Surrogate-model predictions

compound; functional; remark; W_sep [J m⁻²]
α-MoB-structured MoB(112)/Ti(0001) interface; ML-estimated r2SCAN+rVV10; this method has passed no lab check, and failed one on pairs that react; 5.1
P-6m2 TaN(10-10) on R-3m Sb(0001); ML-estimated r2SCAN+rVV10; -; 0.5
C2/m Ga4GeO8(001)/P-3m1 Ag2BaS2(0001) interface; ML-estimated r2SCAN+rVV10; -; 0.6
P4/nmm TaMoN(001)/I4/mmm NbGa3(001) interface; ML-estimated r2SCAN+rVV10; -; 1.8
I4/mmm Pt2Si(101) on P-6m2 MoC(10-11); ML-estimated r2SCAN+rVV10; -; 3.1
Pm-3m TmIn3(111) on P63/mmc AuSn(10-11); ML-estimated r2SCAN+rVV10; -; 1.7
Pnma MoO3(100) on Pnma SrV2O6(001); ML-estimated r2SCAN+rVV10; -; 0.2
R-3m Y2C(0001)/R-3m NaScO2(10-14) interface; ML-estimated r2SCAN+rVV10; this method failed a lab check: work of separation; 0.8